Estimated by a model fitted to DFT

Calculations on Fm-3m VN(100) on Pna21 BiInO3(110) with ML-r²SCAN+rVV10 (remark: this method failed a lab check: work of separation) yield a work per unit area to separate the interface into two free surfaces of 0.9 J/m2.
Calculations on Pd (110) on AgAlTe$_{2}$ (110) with ML-r²SCAN+rVV10 (remark: this method failed a lab check: work of separation) yield a work per unit area to separate the interface into two free surfaces of 2.4 J/m2.
With ML-r²SCAN+rVV10, we obtain for P-4m2 Ga2AsP(112) [zincblende (110)] on F-43m GaAs(110) a work per unit area to separate the interface into two free surfaces of 1.8 J/m2.
With ML-r²SCAN+rVV10, we obtain for CrB$_{4}$ (100) on Fe (100) a work per unit area to separate the interface into two free surfaces of 6 J/m2.
Calculations on ZrPtGe (100) on Pt$_{3}$Ge$_{2}$ (001) with ML-r²SCAN+rVV10 yield a work per unit area to separate the interface into two free surfaces of 3.4 J/m2.
Calculations on P-6m2 MoP(0001) on Im-3m Mo(111) with ML-r²SCAN+rVV10 yield a work per unit area to separate the interface into two free surfaces of 4.9 J/m2.
Calculations on P42/mnm RuO2(100) on P6/mmm NbB2(10-11) with ML-r²SCAN+rVV10 yield a work per unit area to separate the interface into two free surfaces of 3.1 J/m2.
With ML-r²SCAN+rVV10, we obtain for IrF$_{3}$ (0001) on As$_{2}$Te$_{3}$ (001) a work per unit area to separate the interface into two free surfaces of 1.4 J/m2.
With ML-r²SCAN+rVV10, we obtain for TaGe$_{2}$ (0001) on Ta$_{2}$C (0001) a work per unit area to separate the interface into two free surfaces of 4.7 J/m2.
With ML-r²SCAN+rVV10, we obtain for cubic GeTe (110) on Pb$_{2}$O$_{3}$ (10-1) a work per unit area to separate the interface into two free surfaces of 1.3 J/m2.
With ML-r²SCAN+rVV10, we obtain for SrPd$_{2}$ (111) on PdTe (0001) a work per unit area to separate the interface into two free surfaces of 1.8 J/m2.
With ML-r²SCAN+rVV10, we obtain for a CoAl (110)/Ta$_{2}$C (01−11) stack (remark: this method has passed no lab check, and failed one on pairs that react) a reversible work per unit area to separate the interface into two free surfaces of 3.8 J/m2.
Calculations on TmN (100) on PbI$_{2}$ (0001) with ML-r²SCAN+rVV10 yield a work per unit area to separate the interface into two free surfaces of 0.3 J/m2.
Calculations on an Au (001)/Nb$_{2}$C (0001) stack with ML-r²SCAN+rVV10 (remark: this method has passed no lab check, and failed one on pairs that react) yield a reversible work per unit area to separate the interface into two free surfaces of 4.2 J/m2.
With ML-r²SCAN+rVV10, we obtain for Pm-3m LaPb3(110) on I4/mmm Ca4Bi2O(001) (remark: this method failed a lab check: work of separation) a work per unit area to separate the interface into two free surfaces of 0.8 J/m2.
With ML-r²SCAN+rVV10, we obtain for PtF$_{4}$ (110) on TlInS$_{2}$ (0001) a work per unit area to separate the interface into two free surfaces of 1.4 J/m2.
With ML-r²SCAN+rVV10, we obtain for R-3 MgPdF6(01-12) on Cmc21 Si2N2O(100) a work per unit area to separate the interface into two free surfaces of 2.5 J/m2.
Calculations on Hf$_{2}$Si (101) on ZrGe (010) with ML-r²SCAN+rVV10 yield a work per unit area to separate the interface into two free surfaces of 3 J/m2.
Calculations on Ba$_{3}$SnO (111) on PtSe$_{2}$ (0001) with ML-r²SCAN+rVV10 yield a work per unit area to separate the interface into two free surfaces of 1.4 J/m2.
With ML-r²SCAN+rVV10, we obtain for RhSi (100) on LaOBr (001) (remark: this method failed a lab check: work of separation) a work per unit area to separate the interface into two free surfaces of 0.4 J/m2.
With ML-r²SCAN+rVV10, we obtain for WSi$_{2}$ (101) on c-BN (110) (remark: this method failed a lab check: work of separation) a work per unit area to separate the interface into two free surfaces of 1.6 J/m2.
With ML-r²SCAN+rVV10, we obtain for Im-3m Mo(110) on Cmce CoGe2(111) a work per unit area to separate the interface into two free surfaces of 3.6 J/m2.
With ML-r²SCAN+rVV10, we obtain for Fm-3m Co2FeGa(111) on P-6m2 TaN(11-20) a work per unit area to separate the interface into two free surfaces of 4.7 J/m2.
With ML-r²SCAN+rVV10, we obtain for R-3m Ti8C5(0001) on Pnma CaH2(001) (remark: this method failed a lab check: work of separation) a work per unit area to separate the interface into two free surfaces of 2 J/m2.